Rough figures, taken from calculations and perturbed at random

crystal & symmetry & system & method & remark & result \\
\hline
sapphire (Al2O3) & - & Si-on-Al substitution adjacent to a single C atom replacing O & approximate HSE06 & - & binding energy (attraction positive) for C_O(-1) + Si_Al(+1) → C_O–Si_Al(0) 1.47 eV \\
SiGe & F-43m & -1 state of N in interstitial configuration, ordered zinc-blende & approximate r2SCAN & - & hopping barrier for long-range diffusion (in all three dimensions) 1.47 eV \\
cubic Sc2O3 & Ia-3 & H_i interstitial beside Al on the Sc site & approximate HSE06 & Al_Sc–H_i(-1) is lower with its parts further apart & binding energy (positive if they attract) (Al_Sc(0) + H_i(-1) → Al_Sc–H_i(-1)) -0.39 eV \\
c-BN & - & Si_B-V_B complex & approximate HSE06 & - & binding energy, neutral complex from neutral partners 4.91 eV \\
HfZrO4 & Pc & Si on Hf's site next to Ta on Hf's site, an ordered alloy & approximate HSE06 & - & thermodynamic +2/+1 level above the valence band 0.78 eV \\
ZnTe & - & O in interstitial configuration, q = -2, zinc-blende & approximate HSE06 & - & activation energy for migration (in all three dimensions) 1.79 eV \\
zinc-blende GaAs & - & nearest-neighbour pair of the Mg_Ga substitutional defect and Mg substituting for Ga & approximate HSE06 & - & binding energy, neutral complex from neutral partners -0.4 eV \\
ZnSe & - & mobile interstitial Ni in charge state +1, zinc-blende, unpaired electrons: 1 & approximate r2SCAN & The search reached its limit of time before it had tried every likely hop, so a lower path is likelier than usual & migration energy (in all three dimensions) 0.25 eV \\
TiC & Fm-3m & vacancy-mediated Si diffusion, rock-salt, on Ti's site, paired with a vacancy of Ti & approximate r2SCAN & The C atoms round a vacancy of Ti can bond to each other in many ways, of which a search meets only some & long-range migration barrier (in all three dimensions) 6.09 eV \\
hexagonal La2O3 & - & missing La atom next to a V_O vacancy & approximate HSE06 & the host may rearrange around v_La–v_O(+2); a lower state of v_La–v_O(+2) may be missing; the host may rearrange around v_La–v_O(+1) & position of the +2/+1 level above the VBM 0.69 eV \\
HfSiO4 & I41/amd & B_Si-Y_Hf complex & approximate HSE06 & - & defect-pair binding energy for B_Si(0) + Y_Hf(-1) → B_Si–Y_Hf(-1) 0.49 eV \\
GaP & F-43m & interstitial tin diffusion, zinc-blende, charge +2 & approximate HSE06 & - & activation energy for migration (in all three dimensions) 1.14 eV \\